compound & symmetry & functional & shear modulus [GPa] \\
\hline
CaGaAlTe4 (calcium gallium aluminum telluride) & I-4 & ML-r²SCAN+rVV10 & 8.1 \\